Surrogate-model predictions

When I4_1/amd ThSiO4(100) with a P4_2/mnm SnO2(100) overlayer is calculated with ML-r2SCAN+rVV10, the work of interfacial separation is 1.02 J m⁻².
We ran ML-r2SCAN+rVV10 on P6_3mc MoN(11-20) with a Pm-3m ZrRh3(110) overlayer and found that its work of interfacial separation is 4.08 J m⁻².